1. melt-quenched amorphous Te$_{76}$Se$_{18}$Ga$_{6}$: an ML model of a learned potential ρ$_{mass}$ 5.53 g/cm³
2. La36W5TeO72 (space group P-1): ML-r2SCAN high-frequency dielectric constant ε$_{∞}$ 4.33
3. NiAu$_{2}$ZrO$_{4}$ (space group #6): ML-r2SCAN+U elastic shear modulus 40.8 GPa
4. AgCl(110) on top of hexagonal MoTe$_{2}$(0001): ML-r2SCAN+rVV10 with HSE06 band edges valence band discontinuity ΔE$_{v}$ (positive if higher in AgCl) -0.81 eV
5. Os(0001) deposited on TiAl-terminated Ti$_{3}$AlN(111): ML-r2SCAN+rVV10 (remark: this method failed a lab check) work of separation 5.99 J/m2
6. KNi$_{2}$Se$_{3}$ (space group #70): ML-r2SCAN bulk modulus B 26.0 GPa
7. Zr (space group P6/mmm), dilute Al solute: ML-r2SCAN solution enthalpy referenced to the pure solute element -0.75 eV
8. Sc$_{2}$IrO$_{6}$ (space group #136): ML-r2SCAN, quasi-harmonic to first order mean linear thermal expansion coefficient at 300 K from r2SCAN 4.2 ppm/K
9. UIn$_{6}$Al$_{6}$ (space group #44): ML-r2SCAN ΔE$_{f}$ 0.00 eV atom⁻¹
10. Fm-3m SrF2(111) on I4mm BaSrTi2O6(110) [perovskite (100)]: ML-r2SCAN+rVV10 (remark: this method failed a lab check) work of separation 0.96 J/m2
11. Th$_{7}$B$_{2}$ (space group #59): ML-r2SCAN predicted bandgap 0.00 eV
12. Sr4Hf3Al8Ni10 (space group I41md): ML-r2SCAN Drude plasma frequency 2.63 eV